Surrogate-model predictions for possibly hypothetical materials (not simulated directly)

ML-r2SCAN+rVV10 and r2SCAN run on SrCd2ZnSe4 (I-4) finished: maximum longitudinal piezoelectric voltage coefficient = 155 mV m/N
ML-r2SCAN meta-GGA run on YScSb₂O₆ (R3c) finished: maximum longitudinal piezoelectric voltage coefficient = 182 mV m/N
ML-r2SCAN+rVV10 and r2SCAN run on Sr2ZnSbAs (P4bm) finished: maximum longitudinal piezoelectric voltage coefficient = 31 mV m/N
ML-r2SCAN+rVV10 and r2SCAN run on SnZnTe₂ (Pmc2₁) finished: maximum longitudinal piezoelectric voltage coefficient = 45 mV m/N
ML-r2SCAN+U and HSE06 run on MgVP₂O₇ (C2) finished: maximum longitudinal piezoelectric voltage coefficient = 47 mV m/N
ML-r2SCAN+rVV10 and r2SCAN run on CdGaAsSe (R3m) finished: maximum longitudinal piezoelectric voltage coefficient = 15 mV m/N
ML-r2SCAN+U and HSE06 run on CaLaFeSeO₆ (Pc) finished: maximum longitudinal piezoelectric voltage coefficient = 22 mV m/N
ML-r2SCAN meta-GGA run on RbBH4 (F-43m) finished: maximum longitudinal piezoelectric voltage coefficient = 109 mV m/N